1. Tl(0001) on Ti-ended CaTiO3(010) (orthorhombic perovskite structure): ML-r2SCAN+rVV10 (remark: this method failed a lab check) work of interfacial separation per unit area 0.60 J/m²